None of the values below was calculated or measured; each is a machine-learned estimate of what the named method would yield. Some random noise has been added.

Entry for an extra tungsten atom between lattice sites trapped by a cluster of four N substituted next to a vacancy in diamond-cubic Ge (Fd-3m): ML-hybrid DFT (HSE06) sequential binding energy (energy with which the preformed neutral cluster holds one further neutral interstitial) = 3.1 eV.
For a monovacancy with two Al and two Ga substituted in its first shell in elemental silicon-I, the total binding energy (neutral cluster relative to all its separate neutral parts, positive if bound) expected from ML-hybrid DFT (HSE06) is about 5.24 eV.
For the binding energy (positive if they attract) (between neutral defects) for Y on Si's site next to interstitial Mn in diamond cubic Si (Fd-3m), the ML-hybrid DFT (HSE06) value is 2.0 eV.
For a dopant-vacancy complex of composition Be2PV in diamond-cubic Ge (Fd-3m) (remark: all defects neutral), the cumulative binding energy at the ML-hybrid DFT (HSE06) level of theory is 2.8 eV.
With exchange and correlation described by ML-hybrid DFT (HSE06), the trap binding energy (last interstitial only, all species neutral, positive if trapped) for a vacancy whose nearest neighbours include one Si in α-germanium after capturing lithium at an interstitial site is about 1.80 eV.
Question: For the complex formed by an indium atom occupying a silicon lattice site and a gold atom occupying a silicon lattice site in zinc blende Si₀.₅Ge₀.₅ (F4̄3m, an ordered alloy), what is the binding energy (positive if they attract) (between neutral defects) in ML-hybrid DFT (HSE06)? Answer: 0.43 eV.
This section concerns the Al–Sc complex (Al_i–Sc_i) in Si, whose pair binding energy for neutral pair from neutral constituents (> 0 is attractive) in ML-hybrid DFT (HSE06) is about 1.0 eV.
For the Sr–Ga complex (Sr_Si–Ga_Si) in diamond cubic Si (Fd-3m), we find the ML-hybrid DFT (HSE06) E_bind (> 0 is attractive) for neutral pair from neutral constituents to be 0.76 eV.
As for F on Si's site next to interstitial Mn in zinc-blende SiGe (F-43m, an ordered alloy), the binding energy (neutral defects, isolated defects minus complex) with ML-hybrid DFT (HSE06) comes out at 1.92 eV.
